ML-r²SCAN+rVV10 predicts that C10H24N2O4 (P2/c, No. 13) has an electron effective mass of 3 mₑ.

ML-r²SCAN+rVV10 with HSE06 band edges gives the tetragonal NiSi3P4(100)/orthorhombic Cs2S3(010) heterointerface a valence-band edge of NiSi3P4 above that of Cs2S3 of 0.4 eV.

ML-r²SCAN+rVV10 gives monolayer Bi2Te3 on Pb(111) an ideal work of separation (unrelaxed) of 0.4 J m⁻².

ML-r²SCAN+rVV10 gives K3ScBr6 (R-3, No. 148) an E_form of -2.0 eV atom⁻¹.

ML-r²SCAN+rVV10 predicts that Cs3BSbAs (Pnma, No. 62) has an E_form of -0.5 eV atom⁻¹.

ML-HSE06+SOC predicts that GaAs0.125Sb0.875/Al0.9375Ga0.0625As on Al0.5625Ga0.4375Sb(001) (remark: this method failed a lab check) has a valence-band edge of GaAs0.125Sb0.875 above that of Al0.9375Ga0.0625As of 0.7 eV.

ML-DFT-r2SCAN predicts that Co7Pd (Im-3m, No. 229) has an estimated bandgap of 0.0 eV.

ML-r²SCAN+rVV10 gives a neutral missing Br atom in NaLaIn2Br6 (R3, No. 146) (Br-rich growth conditions) a formation energy E_f of 3.4 eV.

ML-DFT-r2SCAN gives K2NaLi3AlO3 (P-1, No. 2) a compression modulus of 18 GPa.

ML-DFT-r2SCAN predicts that Pd3Al7 (Im-3m, No. 229) has a compression modulus of 118 GPa.

ML-r²SCAN+rVV10 with HSE06 band edges predicts that the NiAl(110)–Nb2O5(111) (B-type pentoxide structure) interface has an electron barrier height of 0.4 eV.

ML-r²SCAN+rVV10 predicts that bilayer HfTe2 (remark: this method failed a lab check) has a separation energy per unit area of 0.31 J m⁻².

ML-r²SCAN+rVV10 with HSE06 band edges predicts that rhombohedral Pt3Te4(0001) deposited on cubic BaS(100) (remark: this method failed a lab check) has an electron barrier height of 2.2 eV.

ML-DFT-r2SCAN predicts that Ga in Cu at 750 K has a grain-boundary segregation free energy ΔG_seg of -0.2 eV.

ML-DFT-HSE06 gives Cl substituting for Te in HgGa2Te2 (P-6m2, No. 187) (remark: further charges may be stable) an acceptor ionization energy (0/-) of 0.8 eV.

ML-DFT-r2SCAN predicts that amorphous SiO2/HfO2 with an oxide layer of 75% Li and 25% Ga (remark: a learned potential made the glass; this method failed a lab check; the HfO2 is largely crystalline) has a ΔVt of -0.70 V.

ML-r²SCAN+rVV10 gives a hexagonal Nb2GaC(0001)/cubic AlSb(100) stack (remark: this method failed a lab check) a work of separation per unit area of 3.1 J m⁻².

ML-DFT-r2SCAN gives NaTi4AuO5 (P4_2/m, No. 84) an E_form of -2.5 eV atom⁻¹.

ML-DFT-r2SCAN predicts that Ag3Pb2Te3P6 (P-1) has an electronic part of the relative permittivity at the r²SCAN level of 15.

ML-DFT-r2SCAN predicts that the BaRh3Sb2 (001) surface (C2/m, No. 12) has a specific surface energy of 0.9 J m⁻².

ML-r²SCAN+rVV10 with HSE06 band edges predicts that orthorhombic Co2Si(001) deposited on cubic SiC2N4(110) (remark: this method failed a lab check) has an electron barrier height of 3.2 eV.

ML-r²SCAN and HSE06 gives AgAlCr4Se8 (C222_1, No. 20) a static εr of 12.

ML-r²SCAN+rVV10 with HSE06 band edges predicts that F substituting for S in Ba3TiS5 (I4/mcm, No. 140) (at the chemical potential limit most favorable to the defect) (remark: further charges may be stable) has a formation energy (EF = Eg/2) of 0.0 eV.

ML-DFT-r2SCAN predicts that Cu2Hg2SnSe5 (C2, No. 5) has a plasma energy ħω_p of 0.4 eV.